A fitted model's guesses for known or invented materials:

Q: What does ML-r2SCAN+rVV10 give for Fm-3m Ni(110) on R32 Ni3Se2(10-11) (remark: this method failed a lab check)?
A: The W_sep is 2.66 J/m².